The (001) surface plane of La2Pd4AgSn3 [P-4m2] was studied in an ML model of the study of adsorption in HSE06+D4 (starting from r2SCAN's structures), where its ΔE_ads of H (HSE06-D4) equals -0.45 eV.
Ag2ZnHfTe4 [I-42m] was studied in ML-r²SCAN, where its compression modulus equals 43.7 GPa.
Within ML-r²SCAN, amorphous silicon aluminum calcium oxynitride (Al/(Si+Al+Ca) = 0.34, Ca/(Si+Al+Ca) = 0.17, N/(N+O) = 0.5) (remark: a learned potential made the glass) is found to have a zero-frequency dielectric constant of 9.3.
Within ML-r2SCAN+rVV10 with HSE06 band edges, H at an interstitial site (H(i)) in Ca3CdS4 [P4/mmm] (growth conditions most conducive to defect formation) (remark: further charges may be stable) is found to have a defect formation energy E^f for a mid-gap Fermi level of 1.52 eV.
Within ML-r2SCAN, quasi-harmonic to first order, LaSbSiO6 [P-6c2] is found to have a r2SCAN-calculated average linear thermal expansivity at T = 300 K of 3.9 ppm/K.
Within ML-r²SCAN, Al7CoRu14Rh2 [P3m1] is found to have a shear modulus of 117 GPa.
Within ML-r2SCAN+rVV10 with HSE06 band edges, Pm-3m HoHg(110) on I-42m Cu2CdSiTe4(110) (remark: this method failed a lab check; 4f levels left out) is found to have a Φ_Bn of 0.45 eV.
Within ML-r2SCAN+rVV10 with HSE06 band edges, monolayer GeS on ZrSiS (remark: this method failed a lab check) is found to have a Φ_Bn of 1.60 eV.
Within ML-r2SCAN+rVV10, a film of tungsten disilicide (101) on tetragonal hafnium oxide (001), fit 2 (remark: this method failed a lab check) is found to have an interfacial work of separation of 1.15 J m⁻².
Sr2In2O5 [P21/c] was studied in ML-r²SCAN, where its shear modulus equals 45.1 GPa.
ML bismuth telluride on a cadmium(0001) electrode was studied in ML-r2SCAN+rVV10, where its unrelaxed interfacial cleavage energy equals 0.47 J m⁻².
The (111) surface plane of Si3Sn2Ge2Ru5Au5 [P2_1/c] was studied in ML-r²SCAN, where its work function Φ equals 4.70 eV.
The (104) surface plane of Co15Mo15In2Al28 [P4/mmm] was studied in ML-RPBE, where its DFT-RPBE OH adsorption energy equals -0.77 eV.
Si2Te2S [P-31m] was studied in ML-HSE06, where its predicted band gap equals 0.63 eV.
Within ML-r²SCAN, Ti2Nb4Cr3Si4 [R-3m] is found to have a plasma energy ħω_p of 2.31 eV.
Within ML-r²SCAN, Li4Ge3Se4 [P-3m1] is found to have an enthalpy of formation of -0.80 eV/atom.
Within ML-r2SCAN+rVV10, titanium nitride (001)/Si-terminated lanthanum oxyorthosilicate (010) (remark: this method failed a lab check) is found to have an interfacial work of separation of 1.02 J m⁻².
Within ML-r2SCANh, Ga2Al3As5 [Cmc2_1] is found to have an ε_∞ of 8.9.
BL SbSe3 was studied in ML-r2SCAN+rVV10 (remark: this method failed a lab check), where its work of adhesion equals 0.317 J m⁻².
Within ML-r2SCAN+rVV10, monolayer PtTe2 on In(101) is found to have an unrelaxed interfacial cleavage energy of 0.57 J m⁻².
Within ML-r2SCAN with HSE06's shift, amorphous Fe86B14 oxynitride with 49% N (remark: a learned potential made the glass; this method failed a lab check) is found to have a predicted Tauc band gap of 2.92 eV.
Within ML-r²SCAN, ZnIn2Bi3As3Au3 [P3m1] is found to have an enthalpy of formation of -0.06 eV/atom.
the interface of β-(Al0.375Ga0.625)2O3 with β-Al0.75In0.5Ga0.75O3 (substrate: β-AlGaO3(−201)) was studied in an ML model of a dielectric-dependent hybrid+SOC (remark: this method failed a lab check), where its conduction band offset (second layer relative to the first layer) equals -0.52 eV.
Within ML-r2SCAN+rVV10, amorphous niobium strontium boron oxynitride (Sr/(Nb+Sr+B) = 0.25, B/(Nb+Sr+B) = 0.21, N/(N+O) = 0.39) (remark: a learned potential made the glass) is found to have a per-atom formation energy of -2.24 eV/atom.